Q: What does ML-r2SCAN meta-GGA give for Ni2MgRh [Fm-3m]?
A: The reflectance at 650 nm is 66.3 %.

Task: estimate the ML-r2SCAN meta-GGA result for Ni4Ag2Si7 [C2/m].
Answer: reflectance at 650 nm 52.1 %

Task: estimate the ML-r2SCAN meta-GGA result for Ca₄Hf₂In₁₈Pt₅Rh [R3̄m].
Answer: reflectance at 650 nm 59.0 %

Task: estimate the ML-r2SCAN meta-GGA result for CoHf₇Ni₁₀Sc₂Sn₁₀ [Pmmm].
Answer: reflectance at 650 nm 50.3 %

Q: What does ML-r2SCAN meta-GGA give for Fe₂LaRh [Cmcm]?
A: The reflectance at 650 nm is 56.3 %.

Q: What does ML-r2SCAN meta-GGA give for AuGa₄NY₂ [Amm2]?
A: The reflectance at 650 nm is 54.6 %.

Task: estimate the ML-r2SCAN meta-GGA result for Y3Cu3Ga8 [R3m].
Answer: reflectance at 650 nm 58.9 %

Task: estimate the ML-r²SCAN+rVV10 result for Rb₂STe₂Tl₂ [C2/m].
Answer: reflectance at 650 nm 33.3 %

Task: estimate the ML-r2SCAN meta-GGA result for Al₈Au₁₆CaMg [I4/mmm].
Answer: reflectance at 650 nm 75.8 %

Task: estimate the ML-r2SCAN meta-GGA result for N₃Sr₂Zr₂ [C2/m].
Answer: reflectance at 650 nm 30.9 %

Q: What does ML-r2SCAN meta-GGA give for BRh₄Y₂Zn₂ [I4/mmm]?
A: The reflectance at 650 nm is 52.5 %.

Q: What does ML-r²SCAN+rVV10 give for SiTe₃Y₃ [I4₁32]?
A: The reflectance at 650 nm is 30.3 %.